1. W₃Rh in contact with amorphous SiO₂: ML-r2SCAN (remark: a learned potential made the glass; this method failed a lab check) eWF 4.30 eV